Surrogate-model predictions for known or invented materials (not simulated directly).

With ML-r²SCAN, we obtain for MgMoN2 (P-6m2) (remark: without LO-TO splitting) a highest-frequency Γ mode without LO–TO splitting of 776 cm⁻¹.

With ML-r2SCAN+rVV10, we obtain for Li3In7P8 (I-4m2) (remark: without LO-TO splitting) a highest-frequency Γ mode without LO–TO splitting of 405 cm⁻¹.

Calculations on Sr3Bi2S6 (R-3m) with ML-r2SCAN+rVV10 (remark: without LO-TO splitting) yield a highest-frequency Γ mode without LO–TO splitting of 282 cm⁻¹.

With ML-r²SCAN, we obtain for BaB2O4 (Cmcm) (remark: without LO-TO splitting) a highest-frequency Γ mode without LO–TO splitting of 1462 cm⁻¹.

Calculations on Nb5AlAs2 (I4/mcm) with ML-r²SCAN (remark: without LO-TO splitting) yield a highest-frequency Γ mode without LO–TO splitting of 388 cm⁻¹.

With ML-r²SCAN, we obtain for ZnSc4Hf(AsO4)6 (Cm) (remark: without LO-TO splitting) a highest-frequency Γ mode without LO–TO splitting of 958 cm⁻¹.

Calculations on HfTe3O8 (Ia-3) with ML-r²SCAN (remark: without LO-TO splitting) yield a highest-frequency Γ mode without LO–TO splitting of 861 cm⁻¹.

With ML-r²SCAN, we obtain for Ba3CaTi4O12 (Im-3m) (remark: without LO-TO splitting) a highest-frequency Γ mode without LO–TO splitting of 744 cm⁻¹.

Calculations on Hf2TaTe6 (C2/m) with ML-r2SCAN+U+rVV10 (remark: without LO-TO splitting) yield a highest-frequency Γ mode without LO–TO splitting of 201 cm⁻¹.

With ML-r2SCAN+U, we obtain for MgCoRu4O8 (C2/m) (remark: without LO-TO splitting) a highest-frequency Γ mode without LO–TO splitting of 653 cm⁻¹.

With ML-r2SCAN+U, we obtain for Mg2WMoO6 (P1) (remark: without LO-TO splitting) a highest-frequency Γ mode without LO–TO splitting of 768 cm⁻¹.

Calculations on Y4Ti3SnO14 (R-3m) with ML-r2SCAN0 (remark: without LO-TO splitting) yield a highest-frequency Γ mode without LO–TO splitting of 812 cm⁻¹.

Calculations on CsRbSrP4O12 (P1) with ML-r²SCAN (remark: without LO-TO splitting) yield a highest-frequency Γ mode without LO–TO splitting of 1283 cm⁻¹.

With ML-r²SCAN, we obtain for Li2ZrTe3 (C2/m) (remark: without LO-TO splitting) a highest-frequency Γ mode without LO–TO splitting of 266 cm⁻¹.

Calculations on RhSn2 (Cmce) with ML-r²SCAN (remark: without LO-TO splitting) yield a highest-frequency Γ mode without LO–TO splitting of 201 cm⁻¹.

Calculations on KScTiO4 (Pnma) with ML-r²SCAN (remark: without LO-TO splitting) yield a highest-frequency Γ mode without LO–TO splitting of 853 cm⁻¹.